Predictions of a model fitted to DFT for known or invented materials (not simulated directly)

ML-r2SCAN gives Hf in Ti at 400 K a grain boundary segregation free energy of -0.15 eV.
ML-r2SCAN gives Ba₃NbSi₃Sn₆W₂ (P2/m, no. 10) a bulk modulus K of 64 GPa.
ML-r2SCAN predicts that iodine in aluminum at 450 K has a grain boundary segregation free energy of -1.81 eV.
ML-HSE06 gives a (213)-oriented surface of zinc metaborate (I4̄2d, no. 122) (from the bulk band edges) an IP of 8.73 eV.
ML-r2SCAN+U predicts that Fe3Ti2O8 (P-1) has a hole mass of 14.0 m0.
ML-r2SCAN+rVV10 predicts that a neutral Se vacancy defect in Mg₄TeSe₃ (R3̄m, no. 166) (Se-rich) has an E_f of 4.31 eV.
ML-r2SCAN+rVV10 predicts that LaGeBi₂ (P4/mmm, no. 123) has a shear modulus of elasticity of 19.2 GPa.
ML-r2SCAN with HSE06 band edges gives Cl on O's site in Ge(TeO3)2 (P21/c) (remark: further charges may be stable) a transition level ε(−1/0) measured from the VBM of 4.06 eV.
ML-r2SCAN predicts that LaTaCuAsS₃ (P4/mmm, no. 123) has a predicted VBM–CBM gap of 0.00 eV.
ML-r2SCAN predicts that the cesium thallium ruthenium fluoride CsTlRuF₆ (Imm2, no. 44) has a bulk modulus K of 22.8 GPa.
ML-HSE06+SOC predicts that the ZnSe₀.₆₈₇₅Te₀.₃₁₂₅/AlAs₀.₆₈₇₅P₀.₃₁₂₅ heterojunction, coherently strained to (001)-oriented MgS₀.₅Se₀.₅ (remark: this method failed a lab check) has a conduction band step from the first layer to the second layer of -0.13 eV.
ML-r2SCAN+rVV10 predicts that a (011̄2)-oriented surface of bismuth selenide Bi₄Se₃ (R3̄m, no. 166) has a work function φ of 4.26 eV.
ML-r2SCAN gives a (131)-oriented surface of Al₃Si₂Ir₃PdO₁₈ (Cmc2₁, no. 36) a work function φ of 6.73 eV.
ML-r2SCAN predicts that RbSc₄Ir₁₂Be₂Ge₂ (I4/mmm, no. 139) has a predicted VBM–CBM gap of 0.00 eV.
ML-HSE06 predicts that the bismuth vanadium telluride Bi₂VTe₅ (Pma2, no. 28) has a predicted VBM–CBM gap of 0.16 eV.
ML-r2SCAN+rVV10 gives benzenesulfonamide (Pc, no. 7) a shear modulus of elasticity of 6.0 GPa.